Ga$_{12}$SnZn$_6$ (space group R$\bar{3}$m, #166)
functional: ML-r²SCAN
mean interband ε2 from 800 to 2500 nm: 102.9

Ag$_4$Ba$_5$Zn (space group P4/mmm, #123)
functional: ML-r²SCAN
mean interband ε2 from 800 to 2500 nm: 10.6

Ge$_3$In$_7$ (space group P$\bar{3}$m1, #164)
functional: ML-r²SCAN
mean interband ε2 from 800 to 2500 nm: 68.7

S$_2$Ti$_5$ (space group I4/mmm, #139)
functional: ML-r²SCAN+rVV10
mean interband ε2 from 800 to 2500 nm: 35.7

BNb$_4$S$_5$ (space group C2/m, #12)
functional: ML-r²SCAN
mean interband ε2 from 800 to 2500 nm: 8.3

Y4PtIn3 (space group C2/m)
functional: ML-r²SCAN
mean interband ε2 from 800 to 2500 nm: 34.2

Au$_3$Bi$_4$Cr$_2$Zn (space group Cm, #8)
functional: ML-r²SCAN+rVV10
mean interband ε2 from 800 to 2500 nm: 45.3

Pd$_4$SSc$_5$ (space group P4/mmm, #123)
functional: ML-r²SCAN
mean interband ε2 from 800 to 2500 nm: 24.4